ML estimates.

CaGeN2(001)/GaSb(100) heterojunction
functional: ML-r²SCAN+rVV10 with HSE06 band edges
valence band step from GaSb to CaGeN2: -1.81 eV

Ag5IBr8 (I-4)
functional: ML-r²SCAN+rVV10
modulus of rigidity: 5.5 GPa

AgCd2InS4 (Pmn21), interstitial H, in the growth that favours it most
functional: ML-r²SCAN with HSE06 band edges
remark: further charges may be stable
defect formation enthalpy with the Fermi energy at midgap: 1.02 eV

Na2Ca2NiH6 (Pnma), V(Ca)
functional: ML-HSE06
remark: further charges may be stable
(0/−1) thermodynamic transition level above the valence band edge: 0.57 eV